Ru5Al2 (Cccm) by ML-DFT-r2SCAN -> shear modulus 122 GPa
AuCuIn2Te4 (I-42m) by ML-r²SCAN+rVV10 -> shear modulus 16 GPa
IO4P (C2/c) by ML-DFT (LDA) -> shear modulus 23 GPa
CaAuZn2Pt (I4mm) by ML-DFT-r2SCAN -> shear modulus 22 GPa
Cu6MnV (Fm-3m) by ML-DFT-r2SCAN -> shear modulus 54 GPa
AgPd12Pt3 (P4/mmm) by ML-DFT-r2SCAN -> shear modulus 56 GPa
In5Mg4Zn2 (P2/m) by ML-DFT-r2SCAN -> shear modulus 17 GPa
Br2Cl26MgP2Ta4 (Pmma) by ML-r²SCAN+rVV10 -> shear modulus 6 GPa
Ga9Ge5 (R-3) by ML-DFT-r2SCAN -> shear modulus 26 GPa
AsGa2Sb (R3m) by ML-DFT-r2SCAN -> shear modulus 39 GPa
Cd2Na2S3 (C2/c) by ML-DFT-r2SCAN -> shear modulus 14 GPa
Mg2NaP2Rb (P4mm) by ML-DFT-r2SCAN -> shear modulus 21 GPa
B4SbZr (Cmmm) by ML-DFT-r2SCAN -> shear modulus 72 GPa
Ca3La5O (P6_3/mcm) by ML-DFT-r2SCAN -> shear modulus 16 GPa
Al4GePd3 (R3m) by ML-DFT-r2SCAN -> shear modulus 44 GPa
Mg3P4Pd4 (I-43m) by ML-DFT-r2SCAN -> shear modulus 26 GPa
WV2O7 (P21) by ML-r²SCAN+U -> shear modulus 70 GPa
AsCrTi (P-62m) by ML-DFT-r2SCAN -> shear modulus 83 GPa
LaN4ReSr (P2_1/m) by ML-DFT-r2SCAN -> shear modulus 25 GPa
Cu4PdTa (F-43m) by ML-DFT-r2SCAN -> shear modulus 85 GPa
Li4MoO5 (P-1) by ML-DFT-r2SCAN -> shear modulus 59 GPa
AuY2Zn5 (Cmcm) by ML-DFT-r2SCAN -> shear modulus 34 GPa
Ba3Ga7H7O18 (I4_132) by ML-DFT-r2SCAN -> shear modulus 39 GPa
La2ScP3 (I41/acd) by ML-DFT-PBEsol -> shear modulus 44 GPa